## CaAuBN [P4/nmm], neutral V$_{Au}$, in the gold-rich limit
ML-r²SCAN results
unrelaxed formation energy: 1.07 eV